Calculated results with some random noise added

Calculations on the V_O-H_i complex in monoclinic HfO2 with approximate HSE06 (remark: the atom fills the vacancy) yield a binding energy (positive if they attract) (v_O(0) + H_i(+1) → v_O–H_i(+1)) of 2.84 eV.
Calculations on a vacancy on the aluminum site beside calcium substituting for aluminum in α-Al2O3 (R-3c) with approximate HSE06 (remark: Ca_Al–v_Al(+2) can rearrange into a lower defect; the host may rearrange around Ca_Al–v_Al(+2); Ca_Al–v_Al(+1) can rearrange into a lower defect; a lower state of Ca_Al–v_Al(+1) may be missing; Ca_Al–v_Al can rearrange into a lower defect) yield an energy of the +2/+1 transition above the valence band top of 0.54 eV.
Calculations on a nearest-neighbor pair of strontium on the zirconium site and calcium on the zirconium site in monoclinic ZrO2 (P21/c) with approximate HSE06 (remark: the host may rearrange around Ca_Zr–Sr_Zr(0); the host may rearrange around Ca_Zr(0); the host may rearrange around Sr_Zr(0)) yield a pair binding energy (Ca_Zr(0) + Sr_Zr(0) → Ca_Zr–Sr_Zr(0)) of 1.17 eV.
Calculations on C on Si's site next to F on C's site in 4H-SiC with approximate HSE06 yield a thermodynamic -1/-3 level above the valence band of 2.84 eV.
With approximate HSE06, we obtain for the first-neighbour pair formed by F at an interstitial site and As on the N sublattice in wurtzite GaN (remark: As_N–F_i can rearrange into a lower defect; F_i can rearrange into a lower defect) a reaction energy gain for As_N(0) + F_i(-1) → As_N–F_i(-1) of 0.04 eV.
With approximate HSE06, we obtain for a complex of C substituting for O and Mg at a Hf site in Hf0.5Zr0.5O2 in hafnia's polar orthorhombic form, with Hf and Zr in alternate (001) planes a reaction energy gain for C_O(0) + Mg_Hf(-2) → C_O–Mg_Hf(-2) of 0.65 eV.
Calculations on Mo at a site normally held by In directly beside substitutional Zn on the In site in bixbyite In2O3 with approximate HSE06 (remark: at or just beyond a band edge in HSE06) yield a ε(+1/0) referenced to the valence band edge of 2.3 eV.
Calculations on vacancy-mediated N_O (V_O partner) [+1] in SiO2 (α-quartz) with approximate r2SCAN (remark: r2SCAN's barrier changed by -0.33 eV from the smaller supercell to the larger, so it may not be converged in the cell's size; In r2SCAN a form with the empty site further from the guest, or the host further rearranged, lies up to 1.1 eV below the lowest compact form; The r2SCAN search in 72 sites also met a path whose top is at only about 3.4 eV) yield a rate-limiting migration barrier (in all three dimensions) of 3.97 eV.
With approximate HSE06, we obtain for interstitial zinc diffusion in MoS2 (P63/mmc) (bulk 2H, charge 0) a migration enthalpy (within the (0 0 1) plane) of 1.2 eV.
Calculations on the nearest-neighbour configuration of C substituting for N and a single H interstitial in wurtzite AlN with approximate HSE06 yield a transition level above valence band (0/-2) of 4.77 eV.
Calculations on the B_Ga-In_Ga pair in zinc-blende GaAs with approximate HSE06 yield a pair binding energy (B_Ga(0) + In_Ga(0) → B_Ga–In_Ga(0)) of -0.41 eV.
With approximate HSE06, we obtain for the first-neighbour pair formed by a vacancy left by a missing O atom and F occupying one O site in A-type La2O3 a transition level above valence band (-1/-2) of 5.15 eV.